# Neural-network predictions for known or invented materials (not simulated directly)

[ML-HSE] Bi3LaS8 [Cm, monoclinic]: predicted band gap Eg = 1.8 eV
[ML-r²SCAN] MgTa2V6O21 [P21/c, monoclinic], Ta and Mg on each other's sites, charge: 0: E_f (close antisite pair) = 1.3 eV
[ML-r2SCAN+rVV10] SnAgSeS2(401) surface [C2/m, monoclinic]: work function = 5.5 eV
[ML-r2SCAN+rVV10] BeZnP4 [P43], neutral P vacancy, P-rich: formation energy = 2.8 eV